Formula & Symmetry & Case & Functional & Remark & Result \\
\hline
CsBa3Si4 & P21/m & (100) surface & an ML model of the study of adsorption in HSE06 (starting from r²SCAN's structures) & - & energy of adsorption of COOH from the Heyd–Scuseria–Ernzerhof (HSE06) functional -1.69 eV \\
junction between AlₓGa₁₋ₓSb (x = 0.1875) and In₀.₃₁₂₅Al₀.₃₇₅Ga₀.₃₁₂₅As₀.₆₈₇₅Sb₀.₃₁₂₅, coherently strained to (001)-oriented GaSb & - & - & ML-HSE06 + spin-orbit coupling & this method failed a lab check & valence band lineup (Al₀.₁₈₇₅Ga₀.₈₁₂₅Sb measured from In₀.₃₁₂₅Al₀.₃₇₅Ga₀.₃₁₂₅As₀.₆₈₇₅Sb₀.₃₁₂₅) 0.30 eV \\
crystalline NiRh/Al₂O₃ stack & - & - & ML-DFT (r2SCAN) & a learned potential made the glass & unrelaxed work of separation 1.30 J m⁻² \\
Co3Al & Fm-3m & - & ML-DFT (r2SCAN) & - & E_f -0.24 eV/atom \\
ScCoCuF₉ & #14 & - & ML-r²SCAN+U & - & electron band mass 13.0 mₑ \\
Pt₃Sn(111) bonded to N-terminated Ta₂N(0001) & - & - & ML-r²SCAN+rVV10 & this method failed a lab check & interface separation energy 1.71 J m⁻² \\
a-Si₀.₇Y₀.₃O₁.₁₄₇N₀.₄₆₉ & - & - & ML-r²SCAN+rVV10 & a learned potential made the glass & Young's modulus (Y) 115 GPa \\
amorphous P67Zr33 oxynitride with 11% N & - & - & ML-DFT (r2SCAN) & a learned potential made the glass & low-frequency dielectric constant 8.6 \\
Ra4GeSiS8 & Pmc21 & Rb on Ra's site & an ML model of the study of a defect (r²SCAN+rVV10, against HSE06's band edges, with one trapped carrier's self-interaction removed) & further charges may be stable & defect formation energy E_f (E_F at midgap, most favorable chemical potentials) -0.35 eV \\
BaIn2Te4 & Cccm & (111) surface & ML-r²SCAN+rVV10 & - & valence band maximum below the vacuum level 5.51 eV \\
NaPrMo₂O₈ & #82 & absolute temperature 300 K & ML-DFT (r2SCAN) & - & κ_lat without phonon-isotope scattering 2.39 W/(m·K) \\
LaSc₂N₃ & #44 & - & ML-DFT (r2SCAN) & - & G 71 GPa \\